Estimated by a model fitted to DFT

polar orthorhombic HfO2 (space group Pca21), complex of a Si dopant on a Hf site and a Na interstitial | ML-predicted HSE | E_b for E_F = E_v + E_g/2 (> 0 is attractive) 0.82 eV